formula, space group, functional, hole mass [m_e]
NaYMgF6, P3, ML-DFT-r2SCAN, 12.4
Mn8O10Cl3, P1, ML-r2SCAN+U, 13.2
Tl2WO6, No. 150, ML-r2SCAN+rVV10, 4.0
MgMn8Pb3O16, P21/c, ML-r2SCAN+U, 4.1
KCuFe2S4, No. 9, ML-DFT-r2SCAN, 2.42
AgNpF6, No. 148, ML-DFT-r2SCAN, 9.3
Cs2Rb4Ce3Cr6S18, No. 2, ML-DFT-r2SCAN, 15.2
K2Sc2HfSe6, No. 12, ML-r2SCAN+rVV10, 0.53
Cs2Rb2Sb2O5, No. 8, ML-r2SCAN+rVV10, 3.9
Ca2AcBiO6, No. 146, ML-DFT-r2SCAN, 5.3
SrH2Cl4, No. 43, ML-DFT-r2SCAN, 4.7
BaYFe4H7, No. 5, ML-r2SCAN+U, 4.0
NaBi3O4F2, Amm2, ML-DFT-r2SCAN, 2.57
RaV2(As2O7)2, No. 2, ML-r2SCAN+U, 11.8
Rb3Pb2PaS6, C2/m, ML-r2SCAN+rVV10, 1.09
InZrNbO6, No. 163, ML-DFT-r2SCAN, 2.84